Estimated by a model fitted to DFT

| formula | functional | remark | W_sep [J/m2] |
|---|---|---|---|
| P63/mmc Pt2Si3(10-10) on P4/nmm BiOI(001) | ML-r²SCAN+rVV10 | this method failed a lab check: work of separation | 0.35 |
| Pt(110) on top of YMg(100) | ML-r²SCAN+rVV10 | - | 5.49 |